Approximate values from a learned model for possibly hypothetical materials (not calculations):

[ML-DFT-r2SCAN] Ge3(AsO4)F3 in P1 (remark: without LO-TO splitting): maximum zone-center phonon frequency (no LO-TO splitting) = 863 1/cm
[ML-GW (G0W0 from r²SCAN)] CsC2O5 in Pc: predicted band gap = 7.85 eV
[ML-DFT-r2SCAN] monoclinic Al₂CdSnH₉C₅N₇ in Pc, neutral cadmium vacancy (V_{Cd}), Cd-rich: ΔE_f = 2.30 eV
[ML-DFT-r2SCAN] monoclinic Y₂H₃Pd₁₈O₄ in C2/m: B_0 = 161 GPa
[ML-DFT-HSE06] orthorhombic MnInAlTe₃Se in Pnma: ε_inf = 7.03
[ML-r²SCAN+rVV10 with HSE06 band edges] Ir(001) in contact with zinc blende-type BAs(110): n-type barrier height = 1.56 eV
[ML-DFT-r2SCAN] orthorhombic YCu₅S₄ in Immm: shear elastic modulus = 31.7 GPa
[ML-r²SCAN+rVV10] ScIn3Te6 in P4/ncc: E_form = -0.61 eV per atom
[ML-r²SCAN with HSE06 band edges] orthorhombic Mg₆Al₂GaSb₃F₁₂ in Pmn2₁, tin incorporated on the aluminum sublattice (Sn_{Al}) (remark: further charges may be stable): (+/0) thermodynamic transition level above the valence band edge = 0.88 eV
[ML-DFT-HSE06] monoclinic Sr₂RhSe₃F in C2/m: predicted band gap = 1.23 eV
[ML-r²SCAN with HSE06 band edges] cubic MgSe in Fm3̄m, lithium incorporated on the magnesium sublattice (Li_{Mg}) (remark: further charges may be stable): (0/-) thermodynamic transition level above the valence band edge = 0.22 eV
[ML-r²SCAN+rVV10] amorphous B64H29Ti7 at 2.476 g/cm³ (remark: a learned potential made the glass): ΔE_form = 0.09 eV per atom
[ML-r²SCAN+rVV10] tetragonal ordered Mg₀.₄Zn₀.₆Se in I4̄m2: predicted band gap = 2.29 eV
[ML-r²SCAN with HSE06 band edges] Mg2(BS3)F in Pnma, S on F's site, in the growth that favours it most (remark: further charges may be stable): formation energy with the Fermi level at midgap = 1.44 eV
[ML-DFT-HSE06] trigonal BaMg₅As₄ in P3̄m1, molybdenum incorporated on the arsenic sublattice (Mo_{As}) (remark: further charges may be stable): (+/0) thermodynamic transition level above the valence band edge = 0.43 eV
[ML-DFT-HSE06] hexagonal Sr₅(TaO₄)₃Cl in P6₃/m: ε_inf = 3.12